compound & functional & interface energy [J/m²] \\
\hline
Rh2P contact on GaSb(001) & ML-r2SCAN & 0.75 \\
SrSi contact on Ga2AsSb(001) & ML-r2SCAN & -0.56 \\